calcium hafnium antimonide CaHf3Sb4 [Fmmm] | ML-DFT-r2SCAN | 33 component of the elastic stiffness tensor in Voigt notation: 150 GPa
intermetallic AgInGa2 [Cmcm] | ML-DFT-r2SCAN | 33 component of the elastic stiffness tensor in Voigt notation: 84 GPa
TiTe7C2 [I4/mmm] | ML-r2SCAN+rVV10 | 33 component of the elastic stiffness tensor in Voigt notation: 55 GPa
Sr2CuN2 [C2/m] | ML-DFT-r2SCAN | 33 component of the elastic stiffness tensor in Voigt notation: 103 GPa
gadolinium oxycarbodiimide [P-3m1] | ML-DFT-r2SCAN | 33 component of the elastic stiffness tensor in Voigt notation: 233 GPa
zinc manganese tin oxide Zn2MnSn2O8 [C2/m] | ML-r2SCAN+U | 33 component of the elastic stiffness tensor in Voigt notation: 259 GPa
hafnium zirconium nickel phosphide HfZr4Ni6P3 [Immm] | ML-DFT-r2SCAN | 33 component of the elastic stiffness tensor in Voigt notation: 304 GPa
Ga2SbAs [P-4m2] | ML-r2SCAN+rVV10 | 33 component of the elastic stiffness tensor in Voigt notation: 101 GPa
intermetallic InGa4Ag6Sn2 [P4/mmm] | ML-DFT-r2SCAN | 33 component of the elastic stiffness tensor in Voigt notation: 93 GPa
intermetallic AgZnCu [P-62m] | ML-DFT-r2SCAN | 33 component of the elastic stiffness tensor in Voigt notation: 151 GPa
magnesium palladium carbide MgPd2C2 [P-3m1] | ML-DFT-r2SCAN | 33 component of the elastic stiffness tensor in Voigt notation: 323 GPa
intermetallic TiZn15 [P-6m2] | ML-DFT-r2SCAN | 33 component of the elastic stiffness tensor in Voigt notation: 143 GPa